# Properties predicted by machine learning for real and hypothetical materials (not first-principles results)

monoclinic Ca$_{2}$CdTe$_{3}$ in Cc, no. 9, O substitutional on Te by ML-r2SCAN+rVV10 with HSE06 band edges (remark: further charges may be stable) => (−1/0) acceptor level below the conduction band 0.24 eV
NaLi2Ga3Sb2Se2Br2 in Pmc21 by ML-r2SCAN+rVV10 => average volume per atom 25.6 Å³ per atom
monoclinic ordered Mg$_{0.5}$Cd$_{0.5}$O in Cm, no. 8, O self-interstitial, under the most favorable growth conditions for the defect by ML-r2SCAN with HSE06 band edges (remark: further charges may be stable) => ΔE$_{f}$(q = -1) with the Fermi energy at the VBM 5.12 eV
tetragonal CdGa$_{2}$SiAs$_{4}$ in I$\bar{4}$, no. 82, at a temperature of 300 K by ML-r2SCAN+rVV10 => anharmonic phonon line width in % of frequency (heat-capacity-weighted average) 0.67
CaCu3Cr4O12 in Im-3 by ML-r2SCAN+U => average volume per atom 9.44 Å³ per atom
La2Pt4GeSi3 in P-4m2 by ML-DFT-r2SCAN => interband part of Im ε(ω) at a photon energy of 1.25 eV 21.1
tetragonal Ca$_{4}$La$_{8}$Mg$_{3}$Zn$_{6}$Au$_{3}$ in P4/mmm, no. 123 by ML-DFT-r2SCAN => interband part of Im ε(ω) at a photon energy of 0.5 eV 83
tetragonal TaNiRhPt in I$\bar{4}$m2, no. 119 by ML-DFT-r2SCAN => compressional wave velocity 5.14 km/s
WMoSeS3 in P3m1 by ML-r2SCAN and r2SCAN+rVV10 => ionic dielectric constant 0.118
Lu4Hf6InIr8 in I4/mmm by ML-DFT-r2SCAN => C$_{abs}$/V of a small sphere in water (700–1350 nm) 5.09 μm²/μm³
orthorhombic (O$_{2}$)VF$_{5}$ in Cmmm, no. 65 by ML-r2SCAN+rVV10 => m$_{dh}$* 15.2 m_e
rhombohedral PtAuBi$_{6}$ in R$\bar{3}$, no. 148 by ML-r2SCAN+rVV10 => absorptive part ε$_{2}$ of the complex permittivity for 633 nm light 24.0
tetragonal ordered Zr$_{0.5}$Ti$_{0.5}$Cu$_{2}$ in P4/mmm, no. 123 by ML-DFT-r2SCAN => estimated E$_{gap}$ with SO coupling 0.00 eV
tetragonal Pt$_{2}$AuIn$_{2}$ in P4/mbm, no. 127 by ML-DFT-r2SCAN => interband part of Im ε(ω) at a photon energy of 1.5 eV 18.0
tetragonal V$_{5}$MoTi$_{2}$ in P$\bar{4}$m2, no. 115 by ML-DFT-r2SCAN (remark: probably metallic, and in good metals electrons carry most of the heat) => minimum phonon thermal conductivity 0.98 W/(m·K)
trigonal CaRu$_{2}$O$_{5}$ in P$\bar{3}$m1, no. 164 by ML-DFT-r2SCAN => largest atom-resolved magnetic moment 1.03 μ_B